Approximate values from a learned model for known or invented materials:

According to ML-r²SCAN, CaBe2Ge2-type GdIr₂Si₂ has an atomic volume of 16.7 Å3/atom. According to ML-r2SCAN+rVV10, Ga3Te3I (Pnma) has a hole DOS effective mass of 2.02 m0. At the ML-r²SCAN level, monoclinic Ag₃Sn₄ (C2/m) shows a DOS at the Fermi level of 0.364 per eV per atom. At the ML-r2SCAN with HSE06 band edges level, AuSn on AlSb(001) (remark: this method failed a lab check) shows a p-type SBH of 0.56 eV. At the ML-r²SCAN level, FeCs2Ge (Pmma) shows a maximum on-site magnetic moment of 2.82 μ_B. At the ML-HSE level, orthorhombic Cs₁₅Na₄Li₅I₂₄ (Pmn2₁) shows a predicted direct gap Eg^dir of 4.48 eV. According to ML-r²SCAN, orthorhombic La₃Nb₄Ge₄ (Immm) has a largest intraband plasma frequency of 3.19 eV. According to ML-r2SCAN+rVV10, Fe₃O₄(100) [Fd3̄m] deposited on BaHI(001) [P4/nmm] has a potential step due to the interface dipole of 0.07 eV. According to ML-r2SCAN with HSE06's shift, a-Ti₁₈.₂Bi₉.₈Al₈.₄O₆₃.₆ (remark: a learned potential made the glass; this method failed a lab check) has an optical constant n at 633 nm of 2.282. At the ML-r²SCAN level, hexagonal Cr₄InFe₂Se (P6̄m2) shows a hyperbolic bandwidth of 0.000 eV. At the ML-r2SCAN+rVV10 and r2SCAN level, tetragonal barium fluoroiodide (P4/nmm) shows an average LO phonon energy of 24.1 meV. According to ML-r²SCAN, ScPd3Ga2 (P-3m1) has an Im ε_inter at ħω = 3 eV of 9.8. According to ML-r²SCAN, orthorhombic BaPbAl₄O₈ (Pmn2₁) has an effective electron mass in the c direction of 0.90 m0. According to ML-r2SCAN+rVV10, tetragonal Na₂Al₂SeS₃ (I4̄2d) has a hole effective mass along c of 1.11 m0. At the ML-r²SCAN level, triclinic Ca₂LaRuO₆ (P1̄) shows a CB1–CB2 separation within the CBM spin channel of 0.17 eV. According to ML-r²SCAN, hexagonal Ce₃GeGaS₇ (P6₃) (at 300 K) has a lattice thermal conductivity along the c axis of 2.25 W/(m·K). According to ML-r2SCAN+rVV10 with HSE06 band edges, Mg on the Al site in tetragonal copper aluminum ditelluride (I4̄2d) (remark: further charges may be stable) has a (-1/0) acceptor level below the conduction band of 2.20 eV. According to ML-r²SCAN, orthorhombic CrPd₂S₄ (Imma) has a largest intraband plasma frequency of 2.66 eV. According to ML-r2SCAN+rVV10, orthorhombic AsSbO₄ (Pnma) has a F_vib including zero-point energy at 50 K of 69.9 meV atom⁻¹. According to ML-r2SCAN+rVV10, tetragonal Li₂SbBr₅ (I4mm) has an in-plane electron effective mass m*ab of 0.55 m0. At the ML-r2SCAN shifted to the HSE06 gap level, rhombohedral chromium carbodiimide (R3̄c) shows a direct optical absorption coefficient α at λ = 589 nm of 0.0 per μm. At the ML-r²SCAN level, rhombohedral Ba₃Ag₈C (R3m) shows a spin-orbit-corrected formation energy per atom of -0.07 eV atom⁻¹. At the ML-r²SCAN level, tetragonal Li₃KAl₄F₁₆ (P4̄) shows a cohesive energy per atom of 5.07 eV atom⁻¹. According to ML-r2SCAN + SOC, hexagonal CsAcS₂ (P6₃/mmc) has a SOC-induced valence-band spin splitting of 0.00 meV. At the ML-r2SCAN+rVV10 level, triclinic C₁₅H₁₂N₄O₂ (P1̄) shows a me* (DOS) of 7.4 m0. At the ML-r²SCAN level, Ti3Re2Cu (P4/mmm) shows a transverse acoustic velocity of 2.55 km/s. According to ML-r2SCAN + SOC, monoclinic K₂AcAlS₄ (P2/m) has a valence-band linear Rashba/Dresselhaus spin-splitting coefficient of 0.0000 eV Å. According to ML-r2SCAN+rVV10, orthorhombic CdCrMnTe₃S (Cmcm) has a lowest energy among non-FM spin configurations, referenced to FM of -5 meV per magnetic atom. At the ML-rev-vdW-DF2 level, Ca5GeC3O13 (R-3c) shows a ρ of 3.35 g/cm3. At the ML-HSE06 + SOC level, the InAs₀.₃₇₅P₀.₆₂₅–In₀.₃₁₂₅Al₀.₁₈₇₅Ga₀.₅As heterointerface, strained to InP (110) shows a predicted band gap Eg of InAs₀.₃₇₅P₀.₆₂₅ of 0.98 eV. At the ML-r²SCAN level, orthorhombic La₂SrAu₄Zn₃ (Pnma) shows a DOS at the Fermi level of 0.616 per eV per atom. According to ML-r²SCAN, tetragonal Na₅Dy₄Si₄O₁₆F (I4̄) (at 300 K) has a τ_median of heat-conducting phonons of 4.9 ps.